Estimates, from a fitted model

Columns: ML-estimated atomic volume Ω [Å³ per atom]; ML-estimated Young's modulus [GPa]; ML-estimated Debye temperature [kelvins]; ML-estimated temperature of fusion [kelvin]
NaP3Te5 = 28.3 29.9 165 655
AsF5H6N2 = 9.66 20.7 275 332
H7C4PO8 = 9.76 19.7 306 397
Mg-Yb compound Mg0.08Yb0.92 = 38.3 27.0 122 979
Mo2H5C14F4 = 11.85 24.0 275 644
YbH3O3 = 8.82 101 417 1020
SrH2O2 = 11.96 48.4 337 1016
DyCa3O6H6F3 = 10.75 70 411 1085
Mg5SrTe6 (magnesium strontium telluride) = 31.4 45.7 213 1458
SrSnAs2 = 28.2 54 223 1177
Na0.21Zn0.5Ge1.5In0.79N3 = 12.95 191 496 1616
ScRu3.08Si0.92 (scandium ruthenium silicide) = 14.63 267 386 1972
monoclinic Li2ZnS2 (lithium zinc sulfide) (P2_1/c) = 16.95 77 421 1378
Pr4Co2N9O2 = 13.28 147 369 1648
RbSr3La3Si6O20 = 14.39 112 438 1831
As2H15C6N3O = 9.75 16.5 272 365
tetragonal YbPd2Si1.98Ge0.02 (I4/mmm) = 16.66 125 277 1676
NaO7F5 = 13.52 16.5 216 248
Pt3FeS4F6 = 16.77 47.8 215 766
K6SnSe5 (potassium tin selenide) = 33.2 21.1 171 1054
Na3InS4 = 23.0 35.8 265 953
K4Mg3F10 (potassium magnesium fluoride) = 13.64 89 501 1240
Sr8Fe3F24 (strontium iron fluoride) = 14.20 76 359 1296
K3VS3O = 26.1 21.6 217 934
Nd2FSiN3 = 14.31 152 390 1937
Zr3Fe4Si6 = 13.93 272 547 1888
Rb2Ni2S3O12 = 13.46 72 385 1199
Sc2BaSi2O7F2 = 12.77 147 513 1815
Sm3Sb4Si7 = 23.0 107 314 1341
Na3ScNiH8 (sodium scandium nickel hydride) = 10.54 65 492 876
LuPrS2O = 20.0 113 291 1873
DyEuCuS3 (dysprosium europium copper sulfide) = 21.7 83 266 1531